Neural-network predictions for known or invented materials:

## Cs2TlF5 (C2/m)
ML-r2SCAN shifted to the HSE06 gap results
predicted absorption threshold measured from the band-gap energy: 0.37 eV

## Ca2LaFeO6 (Fm-3m)
ML-r2SCAN+U results
Curie-Weiss temperature θCW: -36 K